Estimated by a model fitted to DFT

## tetragonal WSi2(110) on a tetragonal La2O2Te(103) substrate
estimated r²SCAN+rVV10 results
remark: this method failed a lab check: work of separation
work per unit area to separate the interface into two free surfaces: 1.4 J m⁻²

## WC-type ZrTe(10-11) on an orthorhombic GeSe(100) substrate
estimated r²SCAN+rVV10 results
remark: this method failed a lab check: work of separation
work per unit area to separate the interface into two free surfaces: 1.48 J m⁻²

## hexagonal Tm(10-10) on a rhombohedral NaInS2(10-14) substrate
estimated r²SCAN+rVV10 results
remark: this method failed a lab check: work of separation
work per unit area to separate the interface into two free surfaces: 2.1 J m⁻²

## hexagonal InGaO3(0001) on an orthorhombic CsS(011) substrate
estimated r²SCAN+rVV10 results
work per unit area to separate the interface into two free surfaces: 0.59 J m⁻²

## cubic FeNi3(100) on an orthorhombic SrSn(010) substrate
estimated r²SCAN+rVV10 results
work per unit area to separate the interface into two free surfaces: 1.75 J m⁻²

## cubic GeTe(111) on a cubic BaZrO3(100) substrate
estimated r²SCAN+rVV10 results
work per unit area to separate the interface into two free surfaces: 0.74 J m⁻²

## Ti(0001)/HfSi2(101)
estimated r²SCAN+rVV10 results
remark: this method has passed no lab check, and failed one on pairs that react
reversible work per unit area to separate the interface into two free surfaces: 4.34 J m⁻²

## trigonal CaI2(0001) on a corundum-type Mg4Nb2O9(0001) substrate
estimated r²SCAN+rVV10 results
work per unit area to separate the interface into two free surfaces: 0.27 J m⁻²